The numbers that follow are not calculations or measurements: all are machine-learned estimates of what the specified method would give. Some random noise has been added.

The ML-HSE06 value of the pair stabilization energy (energy saved by combining two neutral defects into a neutral complex) for quartz-type GeO2 with Zr occupying one Ge site sitting right next to an interstitial Mn atom is 1.25 eV.
For an extra W atom between lattice sites and interstitial Mo on neighbouring sites in orthorhombic Si2N2O, the defect binding energy (pair and separate parts all uncharged, positive means bound) at the ML-HSE06 level of theory is 3.03 eV.
In this work, the pair binding strength (energy by which the neutral pair lies below its separate neutral constituents) for Se occupying one S site paired with Au at an interstitial site at nearest-neighbour distance in bulk 2H-WS2 at the ML-HSE06 level is -0.2 eV.
Our ML-HSE06 estimate of the neutral binding energy (referenced to the two isolated neutral defects, positive if pairing is favoured) for the nearest-neighbour configuration of interstitial Cl and a single W interstitial in C is 5.4 eV.
For the 1NN complex of Cr at an interstitial site with the Li_i defect in SrTiO3 (I4/mcm), ML-HSE06 gives the pair binding energy (energy of the isolated neutral defects minus that of the neutral pair) as 0.9 eV.
As for one Y atom in place of a host Ga atom and Ge substituting for Ga side by side in GaAs (F-43m) (remark: all defects neutral), the binding energy with ML-HSE06 comes out at about 0.21 eV.
The ML-HSE06 binding energy (neutral pair relative to its separate neutral parts, positive if bound) for Cl substituting for P immediately neighbouring Ni occupying one In site in zinc-blende InP is about 0.9 eV.
For the nearest-neighbour configuration of the Ca_Mg substitutional defect and F at an interstitial site in MgO, the pair dissociation energy (energy needed to split the neutral pair into isolated neutral defects) expected from ML-HSE06 is 1.4 eV.
Turning to the Ca_B substitutional defect in the first coordination shell of the Sb-on-N substitution in BN (P63/mmc), the ML-HSE06 binding energy (neutral pair relative to its separate neutral parts, positive if bound) amounts to about 3.6 eV.
The ML-HSE06 value of the pairing energy (isolated neutral defects minus neutral pair, positive if bound) for a single Co interstitial captured by a single O vacancy in In2O3 is 0.9 eV.
The entry for In0.5Ga0.5As, with In and Ga in alternate (001) planes (the real alloy is mostly random) with a single Se atom replacing As sitting right next to one Cr atom in an interstitial position records the ML-HSE06 pair binding energy (energy of the isolated neutral defects minus that of the neutral pair) as 0.3 eV.
Using ML-HSE06, we find that the association energy (energy released on pairing, with all species neutral) for bulk hexagonal BN containing substitutional H on the N site and Sn substituting for B as nearest neighbours is 7.23 eV.
The defect binding energy (pair and separate parts all uncharged, positive means bound) obtained with ML-HSE06 for a single Mo interstitial directly beside Bi at a site normally held by O in Ga2O3 (C2/m) is 2.0 eV.
For one vanadium atom in place of a host Al atom paired with a single Fe interstitial at nearest-neighbour distance in rhombohedral LaAlO3 (remark: all defects neutral), the ML-HSE06 defect-pair binding energy is about 1.2 eV.
